{"compound": "hexagonal strontium monoaluminate", "space_group": "P63, #173", "system": "Sr-site Er", "method": "ML-r2SCAN with HSE06 band edges", "remark": "further charges may be stable; 4f levels left out", "transition level ε(+1/0) measured from the VBM [eV]": 5.38}
{"compound": "Cd2Si2AsP3", "space_group": "C2, #5", "system": "Cd-site In", "method": "ML-HSE", "remark": "further charges may be stable", "transition level ε(+1/0) measured from the VBM [eV]": 1.92}
{"compound": "LaV2O9I", "space_group": "Pbcm, #57", "system": "La-site Zr", "method": "ML-HSE", "remark": "further charges may be stable", "transition level ε(+1/0) measured from the VBM [eV]": 2.86}
{"compound": "Ca2Si (dicalcium silicide)", "space_group": "Pnma, #62", "system": "Ca-site Pr", "method": "ML-r2SCAN with HSE06 band edges", "remark": "further charges may be stable; 4f levels left out", "transition level ε(+1/0) measured from the VBM [eV]": 0.69}
{"compound": "Sn2NiO5", "space_group": "Cmcm, #63", "system": "interstitial H", "method": "ML-DD-RSH-CAM", "remark": "further charges may be stable", "transition level ε(+1/0) measured from the VBM [eV]": 4.14}
{"compound": "CuY3GeSe7", "space_group": "P63, #173", "system": "Ge monovacancy", "method": "ML-r2SCAN with HSE06 band edges", "remark": "further charges may be stable", "transition level ε(+1/0) measured from the VBM [eV]": 0.88}
{"compound": "CdTe (cadmium(II) telluride)", "space_group": "F-43m, #216", "system": "Cd-site Cr", "method": "ML-r2SCAN+rVV10 with HSE06 band edges", "remark": "further charges may be stable", "transition level ε(+1/0) measured from the VBM [eV]": 0.31}
{"compound": "MoZn2O4", "space_group": "C2/c, #15", "system": "Zn-site Ni", "method": "ML-r2SCAN with HSE06 band edges", "remark": "further charges may be stable", "transition level ε(+1/0) measured from the VBM [eV]": 0.26}
{"compound": "Sr2Sc2Se5", "space_group": "P-1", "system": "interstitial Sr", "method": "ML-HSE", "remark": "further charges may be stable", "transition level ε(+1/0) measured from the VBM [eV]": 2.15}
{"compound": "CaGeS2", "space_group": "Pbam", "system": "S vacancy", "method": "ML-r2SCAN with HSE06 band edges", "remark": "further charges may be stable", "transition level ε(+1/0) measured from the VBM [eV]": 0.78}
{"compound": "Cu2HfTe3", "space_group": "C2/m", "system": "La on Te's site", "method": "ML-HSE", "remark": "further charges may be stable", "transition level ε(+1/0) measured from the VBM [eV]": 0.29}
{"compound": "ZrGeSiO6", "space_group": "P312, #149", "system": "Si-site Bi", "method": "ML-HSE", "remark": "further charges may be stable", "transition level ε(+1/0) measured from the VBM [eV]": 2.52}
{"compound": "ScN", "space_group": "Fm-3m", "system": "P on N's site", "method": "ML-r2SCAN with HSE06 band edges", "remark": "further charges may be stable", "transition level ε(+1/0) measured from the VBM [eV]": 0.02}
{"compound": "Ba2PSe3Cl", "space_group": "Pnma, #62", "system": "Se monovacancy", "method": "ML-HSE", "remark": "further charges may be stable", "transition level ε(+1/0) measured from the VBM [eV]": 0.82}
{"compound": "ordered Hf0.5Ti0.5O2", "space_group": "I41/a, #88", "system": "Hf-site vanadium", "method": "ML-HSE", "remark": "further charges may be stable", "transition level ε(+1/0) measured from the VBM [eV]": 1.69}
{"compound": "Pr4Na5Si4O16Br", "space_group": "I-4, #82", "system": "Br monovacancy", "method": "ML-DD-RSH-CAM", "remark": "further charges may be stable; 4f levels left out", "transition level ε(+1/0) measured from the VBM [eV]": 5.97}